crystal & space group & theory & predicted VBM–CBM gap [eV] \\
\hline
O$_{3}$Se$_{3}$ & R3, no. 146 & ML-DD-r²SCANH with spin-orbit coupling & 3.34 \\
K$_{6}$CaHg$_{4}$Se$_{4}$ & P$\bar{4}$3m, no. 215 & ML-DFT-HSE06 & 2.38 \\
K$_{2}$BaPbBi$_{2}$ & Pmc2$_{1}$, no. 26 & ML-DFT-HSE06 & 0.14 \\
Ra$_{4}$Pd$_{3}$O$_{10}$ & I4/mmm, no. 139 & ML-G0W0 with spin-orbit coupling & 0.79 \\